Machine-learning estimates, not calculations

| crystal | method | work of separation [J m-2] |
|---|---|---|
| P42/mnm MgF2(100) on I-42d CuInTe2(110) | ML-estimated r2SCAN+rVV10 | 0.34 |